Learned estimates of DFT results for real and hypothetical materials.

Task: estimate the ML-r2SCAN+rVV10 result for Ag2ZnCS4 (space group I-42m).
Answer: rigidity modulus 17.4 GPa

Q: What does ML-r2SCAN+rVV10 give for CaHgTe4Zn2 (space group P-42m, #111)?
A: The rigidity modulus is 11.0 GPa.

Q: What does ML-r2SCAN+U give for Na4ThF8 (space group Pnma)?
A: The rigidity modulus is 23.7 GPa.

Q: What does ML-r2SCAN give for Ge3IrV12 (space group Pmmm, #47)?
A: The rigidity modulus is 101 GPa.